# Learned estimates of DFT results for materials that may not exist (not simulated directly)

At the ML-r²SCAN with spin–orbit coupling level, orthorhombic Ca₂O₅Sr₃ [Immm, orthorhombic] shows a band gap Eg including spin-orbit coupling (r2SCAN) of 3.8 eV. At the ML-r²SCAN with spin–orbit coupling level, monoclinic Al₃B₉H₂₀N₂ [C2/m, monoclinic] shows a band gap Eg including spin-orbit coupling (r2SCAN) of 3.9 eV. At the ML-r²SCAN with spin–orbit coupling level, Na2Pb3ThS6 [C2/m] shows a band gap Eg including spin-orbit coupling (r2SCAN) of 2.0 eV. At the ML-r²SCAN with spin–orbit coupling level, orthorhombic Rb₂Se₂ [Immm, orthorhombic] shows a band gap Eg including spin-orbit coupling (r2SCAN) of 1.3 eV. According to ML-r²SCAN with spin–orbit coupling, tetragonal F₅InPb₂ [I4/mcm, tetragonal] has a band gap Eg including spin-orbit coupling (r2SCAN) of 3.1 eV. At the ML-r²SCAN with spin–orbit coupling level, Cs2Ca2Si2O7 [P-31m] shows a band gap Eg including spin-orbit coupling (r2SCAN) of 5.3 eV. At the ML-r²SCAN with spin–orbit coupling level, rhombohedral Ba₃O₁₄Ta₂U₂ [R-3m, rhombohedral] shows a band gap Eg including spin-orbit coupling (r2SCAN) of 2.0 eV. According to ML-r²SCAN with spin–orbit coupling, triclinic Ba₇Sb₂Te₄ [P1, triclinic] has a band gap Eg including spin-orbit coupling (r2SCAN) of 1.3 eV. According to ML-r²SCAN with spin–orbit coupling, K4Na6Zr3Pb2Br30 [I-4m2] has a band gap Eg including spin-orbit coupling (r2SCAN) of 0.9 eV. At the ML-r²SCAN with spin–orbit coupling level, K2Cd6Te2Se7 [Cc] shows a band gap Eg including spin-orbit coupling (r2SCAN) of 1.2 eV. At the ML-r²SCAN with spin–orbit coupling level, cubic Ca₂Cs₂O₃ [I2₁3, cubic] shows a band gap Eg including spin-orbit coupling (r2SCAN) of 3.3 eV. At the ML-r²SCAN with spin–orbit coupling level, tetragonal C₁₈H₁₂F₄I₂P₂ [P4, tetragonal] shows a band gap Eg including spin-orbit coupling (r2SCAN) of 3.6 eV. At the ML-r²SCAN with spin–orbit coupling level, orthorhombic AgO₈Ta₃ [Ibam, orthorhombic] shows a band gap Eg including spin-orbit coupling (r2SCAN) of 2.5 eV. At the ML-r²SCAN with spin–orbit coupling level, monoclinic Se₅SnSr₂ [Cm, monoclinic] shows a band gap Eg including spin-orbit coupling (r2SCAN) of 1.1 eV. According to ML-r²SCAN with spin–orbit coupling, orthorhombic AuSrTe₃Th [Cmcm, orthorhombic] has a band gap Eg including spin-orbit coupling (r2SCAN) of 0.3 eV. According to ML-r²SCAN with spin–orbit coupling, CaLa2PtO6 [P21/c] has a band gap Eg including spin-orbit coupling (r2SCAN) of 2.6 eV. At the ML-r²SCAN with spin–orbit coupling level, CsRb(GaH4)2 [R-3m] shows a band gap Eg including spin-orbit coupling (r2SCAN) of 5.3 eV. According to ML-r²SCAN with spin–orbit coupling, triclinic H₁₅NS₂Si₁₅ [P-1, triclinic] has a band gap Eg including spin-orbit coupling (r2SCAN) of 2.1 eV. According to ML-r²SCAN with spin–orbit coupling, tetragonal Cl₄H₂Pt [P4/nnc, tetragonal] has a band gap Eg including spin-orbit coupling (r2SCAN) of 1.6 eV. According to ML-r²SCAN with spin–orbit coupling, triclinic C₁₈H₂₆K₂N₂O₄S₄ [P-1, triclinic] has a band gap Eg including spin-orbit coupling (r2SCAN) of 3.0 eV. According to ML-r²SCAN with spin–orbit coupling, rhombohedral BrHSeTi [R3m, rhombohedral] has a band gap Eg including spin-orbit coupling (r2SCAN) of 1.3 eV. At the ML-r²SCAN with spin–orbit coupling level, orthorhombic Co₂O₁₀Rb₂Si₃ [C222₁, orthorhombic] shows a band gap Eg including spin-orbit coupling (r2SCAN) of 1.4 eV. At the ML-r²SCAN with spin–orbit coupling level, rhombohedral Cl₆K₃Lu [R-3, rhombohedral] shows a band gap Eg including spin-orbit coupling (r2SCAN) of 6.0 eV. At the ML-r²SCAN with spin–orbit coupling level, triclinic AgAuFr₂S₂ [P1, triclinic] shows a band gap Eg including spin-orbit coupling (r2SCAN) of 2.2 eV. According to ML-r²SCAN with spin–orbit coupling, monoclinic B₈I₄Li₂₂N₂Pb [P2₁/c, monoclinic] has a band gap Eg including spin-orbit coupling (r2SCAN) of 1.3 eV. At the ML-r²SCAN with spin–orbit coupling level, monoclinic Bi₂F₈Sn [C2, monoclinic] shows a band gap Eg including spin-orbit coupling (r2SCAN) of 3.8 eV. At the ML-r²SCAN with spin–orbit coupling level, hexagonal CHfO₄ [P-6m2, hexagonal] shows a band gap Eg including spin-orbit coupling (r2SCAN) of 4.4 eV. At the ML-r²SCAN with spin–orbit coupling level, orthorhombic FeO₂Zn [Pna2₁, orthorhombic] shows a band gap Eg including spin-orbit coupling (r2SCAN) of 0.3 eV. According to ML-r²SCAN with spin–orbit coupling, Ga6H8N2O3 [P-1] has a band gap Eg including spin-orbit coupling (r2SCAN) of 3.2 eV. At the ML-r²SCAN with spin–orbit coupling level, rhombohedral At₄CsF₆Ge₄N₂Tl₃ [R3m, rhombohedral] shows a band gap Eg including spin-orbit coupling (r2SCAN) of 1.0 eV. At the ML-r²SCAN with spin–orbit coupling level, RhPb6I3 [Cmmm] shows a band gap Eg including spin-orbit coupling (r2SCAN) of 0.3 eV. According to ML-r²SCAN with spin–orbit coupling, rhombohedral CsCu₃K₂P₂ [R-3m, rhombohedral] has a band gap Eg including spin-orbit coupling (r2SCAN) of 1.3 eV.